Rough figures, taken from calculations and perturbed at random.

Density functional theory with approximate HSE06 puts the Eb for neutral defects (positive if bound) for a zinc atom occupying an indium lattice site adjacent to a tin atom occupying an indium lattice site in bixbyite indium(III) oxide (#206) at about 2.7 eV.
If approximate r²SCAN (VASP, relaxed, spin orbit: False) is used for In for Si in the film (site 1, with 4 Ti and 2 Si as neighbours) at a contact of amorphous Ti0.50Si0.50 on Si, sample 16, the resulting segregation energy E_seg from the bulk is -1.83 eV.
Applied to an oxygen divacancy in monoclinic gallium(III) oxide (remark: v_O–v_O(+4) has rearranged away from the named sites), approximate HSE06 gives the metastable (4+/3+) transition level below the conduction band as about 1.53 eV.
System: the Ge-for-Al or Ge-for-Ga substitution at the heterointerface of Al0.25Ga0.75N on (0001)-oriented GaN (2.85×10¹⁴ per cm²); functional: approximate r2SCAN; relative energy ΔE at the substitutional Ga site in the third atomic layer of GaN (main interface site taken as zero): 0.0 eV.
For reference, the approximate r2SCAN metastable (0/-) acceptor level above the valence band for hydrogen in an interstitial position adjacent to a nitrogen atom occupying an oxygen lattice site in ferroelectric orthorhombic hafnia is 5.01 eV.
The approximate r²SCAN+rVV10 result for the work per unit area to separate the interface into two free surfaces of P41212 MgAs4(100) on F-43m AlSb(110) is about 0.30 J/m^2.
For the gallium self-interstitial adjacent to an iron atom occupying a gallium lattice site in wurtzite gallium nitride (#186) (remark: Fe_Ga–Ga_i(+1) has rearranged away from the named sites), the Eb for (Fe_{Ga}–Ga_{i})^• formed from Fe_{Ga}^× + Ga_{i}^• (positive if bound) at the approximate HSE06 level of theory is 3.2 eV.
The approximate r²SCAN+rVV10 with HSE06 band edges p-type SBH for the VSe2/1L-PtTe2 contact (remark: this method failed a lab check: a barrier's change between two contacts, against spectra) is -0.48 eV.
System: hydrogen in an interstitial position adjacent to a gallium atom occupying an aluminum lattice site in α-aluminum oxide (#167) (remark: Ga_Al–H_i(-3) has rearranged away from the named sites; some electrons of Ga_Al–H_i(-3) may be the host's own; some electrons of Ga_Al(-2) may be the host's own); functional: approximate r2SCAN; Eb for (Ga_{Al}–H_{i})′′′ formed from Ga_{Al}′′ + H_{i}′ (positive if bound): -0.54 eV.
Result for Mg migration by the interstitial mechanism in SnO (P4/nmm, tetragonal, charge +2) (remark: r2SCAN's barrier changed by +0.50 eV from the smaller supercell to the larger, so it may not be converged in the cell's size), approximate r2SCAN level, three-dimensional migration energy: about 1.29 eV.
Approximate r2SCAN predicts the GB segregation energy E_seg per defect for a Σ3(111) grain boundary in Cu with its tight atom taken out, in a 3-fold cell to be about -0.36 eV.
Going by approximate r²SCAN (VASP, on a learned potential's structure, coarse mesh), the GB segregation energy E_seg per defect for a Σ5(310) Cu grain boundary with O at interstitial sites 1, 2 and 3 should be -1.2 eV.
For a system consisting of S on O's site next to W on Hf's site in monoclinic HfO2 (P21/c) (remark: a level of S_O–W_Hf may be missing), the approximate PBE0 (2+/+) double donor level above the valence band is about 2.85 eV.
